In place of calculations or measurements, all entries below give a machine-learned model's estimate of what the named method would yield. Some random noise has been added.

For the complex formed when the Zr interstitial joins a single BiV defect in Si (Fd-3m) (remark: all defects neutral), the interstitial-to-cluster binding energy expected from surrogate HSE06 is about 2.6 eV.
The predicted interstitial trapping energy (energy before capture minus energy after, neutral charge states throughout) for a cluster of four Ga substituted next to a vacancy in germanium with F at an interstitial site attached, using surrogate HSE06, is 2.9 eV.
For a system consisting of a defect pair in germanium with interstitial Cl next to a single Au atom replacing Ge, the surrogate HSE06 pair stabilization energy (energy saved by combining two neutral defects into a neutral complex) is about 0.7 eV.
Question: For the vacancy-dopant cluster Bi3AsV in Ge (remark: all defects neutral), what is the cumulative binding energy in surrogate HSE06? Answer: 6.4 eV.
Turning to a vacant site bordered by two Mg in substitutional positions in Si after capturing F at an interstitial site, the surrogate HSE06 neutral-interstitial binding energy amounts to 2.83 eV.
The surrogate HSE06 functional places the neutral-pair binding energy for a defect pair in Si (Fd-3m) with As on a host lattice site next to the Mn_Si substitutional defect at 2.2 eV.
Surrogate HSE06 | one Na atom in an interstitial position bound to a complex of one vacancy and two B on adjoining lattice sites in germanium | neutral-interstitial binding energy | 2.7 eV
The surrogate HSE06 value of the incremental binding energy (separate cluster and interstitial minus the combined complex, all neutral) for a single Au interstitial added to the Bi2V complex in silicon is about 3.8 eV.
The surrogate HSE06 prediction for the binding energy of the added interstitial of a single Nb interstitial added to a cluster of four Sn substituted next to a vacancy in Ge (Fd-3m) (remark: all defects neutral) is 2.4 eV.
Question: For the vacancy-centred As3MgV cluster in silicon, what is the total association energy (energy released when the vacancy and all dopants come together, all species neutral) in surrogate HSE06? Answer: about 7.70 eV.
